compound & theory & rigid work of separation [J/m2] \\
\hline
PtTe$_2$ contact to 1L-GeS & ML-r2SCAN+rVV10 & 0.33 \\
monolayer SnSe on Cd(10-10) & ML-r2SCAN+rVV10 & 0.56 \\
Cd(0001) contact to 1L-phosphorene & ML-r2SCAN+rVV10 & 0.54 \\
TiS$_2$ contact to 1L-PdSe$_2$ & ML-r2SCAN+rVV10 & 0.28 \\
Ni(111) contact to 1L-GeS & ML-r2SCAN+rVV10 & 2.14 \\
VTe$_2$ contact to 1L-ZrSe$_2$ & ML-r2SCAN+rVV10 & 0.28 \\
W(110) contact to 1L-TiS$_3$ & ML-r2SCAN+rVV10 & 5.43 \\
Fe(110) contact to 1L-BiOCl & ML-r2SCAN+rVV10 & 0.65 \\
1T-TaSe$_2$ contact to 1L-α-In$_2$Se$_3$ (octahedral In down) & ML-r2SCAN+rVV10 & 0.26 \\
monolayer HfSe2 on TiC(100) & ML-r2SCAN+rVV10 & 0.48 \\
CoSi$_2$(111) contact to 1L-BiOI & ML-r2SCAN+rVV10 & 0.28 \\
monolayer TiS3 on In(101) & ML-r2SCAN+rVV10 & 0.51 \\